Estimated by a model fitted to DFT

| crystal | symmetry | case | functional | remark | result |
|---|---|---|---|---|---|
| HfO2 | Pca21 | Lu on Hf's site next to Si on Hf's site | estimated HSE06 | shallow levels aren't counted | transition level below conduction band (-1/-2) 0.89 eV |
| 4H-SiC | P63mc | complex of an In_C substitution and a Li atom at an interstitial site | estimated HSE06 | shallow levels aren't counted | E_C − ε(+2/+1) 2.56 eV |
| SiGe, ordered as zinc blende (the real alloy is random) | - | Si_Ge substitutional defect next to Ag on the Si sublattice | ML-estimated HSE06 | shallow levels aren't counted | transition level below conduction band (-1/-2) 0.14 eV |
| rhombohedral LaAlO3 | R-3c | complex of substitutional Ca on the La site and substitutional Zn on the Al site at nearest-neighbour separation | ML-HSE06 | shallow levels aren't counted | energy of the +2/+1 transition below the conduction band bottom 5.31 eV |
| monoclinic ZrO2 | P21/c | Mn-on-Zr substitution and a single La atom replacing Zr side by side | ML-HSE06 | shallow levels aren't counted | charge transition level (+3/+2) below the conduction band minimum 5.14 eV |
| wurtzite AlN | P63mc | Be_Al-Ta_Al pair | ML-predicted HSE06 | shallow levels aren't counted | depth of the +1/0 level below the CBM 1.52 eV |
| β-Si3N4 | - | C_Si substitution paired with Nb at a Si site | ML-HSE06 | shallow levels aren't counted | energy of the +2/+1 transition below the conduction band bottom 5.77 eV |
| orthorhombic Si2N2O | - | nearest-neighbor pair of gallium replacing a nitrogen atom and substitutional arsenic on the oxygen sublattice | surrogate HSE06 | shallow levels aren't counted | +2/+1 transition level relative to the CBM (downward) 5.57 eV |
| β-Ga2O3 | - | first-neighbour pair formed by an interstitial Co atom and Ag at a site normally held by Ga | surrogate HSE06 | shallow levels aren't counted | CBM-referenced depth of ε(+3/+2) 4.07 eV |
| fluorite CeO2 | - | substitutional Y on the Ce site adjacent to N occupying one O site | ML-estimated HSE06 | shallow levels aren't counted | transition level below conduction band (+1/-1) 1.6 eV |
| α-quartz SiO2 | - | complex of a Ba_Si substitution and Hf substituting for Si | ML-HSE06 | shallow levels aren't counted | distance of the 0/-1 level below the conduction band 4.79 eV |